Estimated by a model fitted to DFT

Formula; Method; Remark; Work of separation [J/m²]
film of cubic ScSb (100) on cubic MgSe₂ (100); ML-estimated r²SCAN+rVV10; this method failed a lab check: work of separation; 0.48
film of orthorhombic PtGe₂ (010) on B2 TbMg (100); ML-estimated r²SCAN+rVV10; -; 2.98
I4/mcm Fe2B(211) on I41md NbAs(101); ML-estimated r²SCAN+rVV10; -; 3.37
P63/mmc Ru(0001) on I4/mcm CuAl2(211); ML-estimated r²SCAN+rVV10; -; 4.58